Predictions of a model fitted to DFT

Crystal; Space group; Case; Theory; Remark; Result
Sc2InN3; C2/m; -; ML-r2SCAN meta-GGA; -; bulk modulus B0 203 GPa
ErAu₂ contact on ZnO(000-1); -; -; ML-r2SCAN with HSE06 band edges; "this method failed a lab check; 4f levels left out"; n-type barrier height 0.13 eV
CCr₂Cu (11-28) surface; P6₃/mmc, #194; -; an ML model of the study of adsorption in HSE06+D4 (starting from r2SCAN+rVV10's structures); -; HSE06+D4 adsorption energy of oxygen -1.24 eV
Co4In; Cmcm; -; ML-r2SCAN meta-GGA; -; predicted bandgap energy 0.00 eV
Ag(100)/monolayer h-BN contact; -; -; ML-r2SCAN+rVV10; -; work per unit area to rigidly separate the interface 0.39 J/m2
Ga5Al(BO3)6; P-3; Ga on O's site; ML-r2SCAN with HSE06 band edges; further charges may be stable; (0/−1) acceptor level above the valence band 4.78 eV
F₁₀SrTe₂; C2/c, #15; Br-for-Te substitution, growth conditions giving the lowest defect formation energy; ML-r2SCAN+rVV10 with HSE06 band edges; further charges may be stable; defect formation energy at mid-gap 1.62 eV
Bi₂STe₂; R-3m, #166; S antisite on the Bi site; ML-DD-RSH-CAM; further charges may be stable; (0/−1) acceptor level above the valence band 0.34 eV